Machine-learning estimates, not calculations

Calculations on Lu on Si's site next to Mg on Si's site in Si2N2O (space group Cmc21) with ML-predicted HSE06 hybrid DFT (remark: shallow levels aren't counted) yield a transition level above valence band (+1/0) of 0.47 eV. Calculations on the complex formed by an interstitial Li atom and an O interstitial in HZO (space group Pc) (an ordered alloy) with ML-predicted HSE06 hybrid DFT yield a binding energy (positive if they attract) (between neutral defects) of 2.86 eV. With ML-estimated HSE06 hybrid DFT, we obtain for the complex formed by O incorporated on the S sublattice and an interstitial Cl atom in 2H-molybdenum disulfide (space group P6$_{3}$/mmc) (remark: shallow levels aren't counted) a transition level above valence band (+1/0) of 0.84 eV. Calculations on Mg migration by the interstitial mechanism in GaAs (space group F-43m) (zinc-blende, charge 0) with ML-HSE06 hybrid DFT yield a migration barrier of 1.17 eV. Calculations on the complex formed by P incorporated on the C sublattice and an interstitial K atom in 4H-silicon carbide with estimated HSE06 hybrid DFT yield a binding energy (positive if they attract) (P_C(+1) + K_i(+1) + 2 e⁻ → P_C–K_i(0)) of -0.02 eV. Calculations on the complex formed by N on the B site and Ti incorporated on the B sublattice in h-boron nitride with estimated HSE06 hybrid DFT (remark: shallow levels aren't counted) yield a transition level below conduction band (+2/+1) of 4.98 eV. With surrogate HSE06 hybrid DFT, we obtain for the complex formed by Al incorporated on the Ga sublattice and an interstitial vanadium atom in wurtzite gallium nitride (space group P6$_{3}$mc) a binding energy (positive if they attract) (Fermi level at mid-gap) of 0.02 eV. Calculations on the complex formed by Be incorporated on the Zn sublattice and Cu incorporated on the Zn sublattice in B4 zinc oxide with ML-HSE06 hybrid DFT yield a binding energy (positive if they attract) (Fermi level at the valence band's top) of 0 eV.